According to ML-r2SCAN+rVV10 with HSE06 band edges, I4/mmm NbPd3(001) on a P3121 GeO2(10-11) substrate (remark: this method failed a lab check) has an electron barrier of 0.57 eV.

At the ML-r2SCAN+rVV10 with HSE06 band edges level, P63/mmc NiSb(10-11) on a Fm-3m SnF3(100) substrate, coincidence cell 2 (remark: this method failed a lab check) shows an electron barrier of 1.20 eV.

At the ML-r2SCAN+rVV10 with HSE06 band edges level, Fm-3m Au(111) on a R3c Ag3AsSe3(11-20) substrate (remark: this method failed a lab check) shows an electron barrier of 1.06 eV.

According to ML-r2SCAN+rVV10 with HSE06 band edges, Ccce AuSn4(010) on Pm-3m BaSnO3(100), fit 2 (remark: this method failed a lab check) has an electron barrier of -0.28 eV.

At the ML-r2SCAN+rVV10 with HSE06 band edges level, R-3m Ti8C5(0001) on a P212121 As2O5(100) substrate, coincidence cell 2 (remark: this method failed a lab check) shows an electron barrier of 0.10 eV.

According to ML-r2SCAN+rVV10 with HSE06 band edges, P42/mnm MoO2(100) on an Imma MgB7(010) substrate (remark: this method failed a lab check) has an electron barrier of 1.34 eV.

According to ML-r2SCAN+rVV10 with HSE06 band edges, P63/mmc NiSb(10-11) on a P-31m CdAs2O6(10-12) substrate (remark: this method failed a lab check) has an electron barrier of 0.62 eV.

At the ML-r2SCAN+rVV10 with HSE06 band edges level, P-62m Pd2Si(10-10) on a Cmc21 Bi2GeO5(110) substrate (remark: this method failed a lab check) shows an electron barrier of 0.76 eV.

At the ML-r2SCAN+rVV10 with HSE06 band edges level, P63/mmc Nb2AlC(10-10) on a F-43m AlSb(110) substrate (remark: this method failed a lab check) shows an electron barrier of 0.91 eV.

According to ML-r2SCAN+rVV10 with HSE06 band edges, Cmcm YSi(010) on P-4m2 AlGaAs2(100) [zincblende (110)] (remark: this method failed a lab check) has an electron barrier of 1.06 eV.

At the ML-r2SCAN+rVV10 with HSE06 band edges level, P63/mmc Ti2GaN(0001) on R-3c Ga2O3(10-11) (remark: this method failed a lab check) shows an electron barrier of 0.16 eV.

At the ML-r2SCAN+rVV10 with HSE06 band edges level, Pm-3m YMg(110) on an Ibam SiSe2(100) substrate (remark: this method failed a lab check) shows an electron barrier of 0.81 eV.

According to ML-r2SCAN+rVV10 with HSE06 band edges, Pm-3m RuAl(110) on a P21/c As2Se3(010) substrate (remark: this method failed a lab check) has an electron barrier of 1.21 eV.

At the ML-r2SCAN+rVV10 with HSE06 band edges level, Pm-3m ScRh3(100) on a Fm-3m SrS(100) substrate (remark: this method failed a lab check) shows an electron barrier of 0.73 eV.

According to ML-r2SCAN+rVV10 with HSE06 band edges, Fm-3m Al(100) on a F-43m TiNiSn(100) substrate (remark: this method failed a lab check) has an electron barrier of -0.01 eV.

At the ML-r2SCAN+rVV10 with HSE06 band edges level, Fm-3m NdS(100) on R3c LiNbO3(11-20) (remark: this method failed a lab check; 4f levels left out) shows an electron barrier of 0.40 eV.

According to ML-r2SCAN+rVV10 with HSE06 band edges, Pm-3m NdZn(110) on Pnma Ba3GeO(010) (remark: this method failed a lab check; 4f levels left out) has an electron barrier of 0.42 eV.

According to ML-r2SCAN+rVV10 with HSE06 band edges, Fm-3m Al(111) on R-3c LaAlO3(11-20) (remark: this method failed a lab check) has an electron barrier of 0.97 eV.

According to ML-r2SCAN+rVV10 with HSE06 band edges, P63/mmc Co(0001) on a Pnma Sr2Ge(001) substrate (remark: this method failed a lab check) has an electron barrier of 0.38 eV.

At the ML-r2SCAN+rVV10 with HSE06 band edges level, P63/mmc Nb2AlC(0001) on a Fd-3m ZnAl2S4(110) substrate (remark: this method failed a lab check) shows an electron barrier of 0.98 eV.

At the ML-r2SCAN+rVV10 with HSE06 band edges level, Fm-3m Al(100) on a P63mc BeO(11-20) substrate (remark: this method failed a lab check) shows an electron barrier of 4.43 eV.

According to ML-r2SCAN+rVV10 with HSE06 band edges, I41md NbP(001) on a R-3c AlF3(01-12) substrate, coincidence cell 4 (remark: this method failed a lab check) has an electron barrier of 3.30 eV.

According to ML-r2SCAN+rVV10 with HSE06 band edges, Pm-3m ZrRh3(111) on a C2/c MgTeO3(110) substrate (remark: this method failed a lab check) has an electron barrier of 1.65 eV.

At the ML-r2SCAN+rVV10 with HSE06 band edges level, P4/nmm ZrS(001) on R-3m BaSiF6(11-20) (remark: this method failed a lab check) shows an electron barrier of 3.03 eV.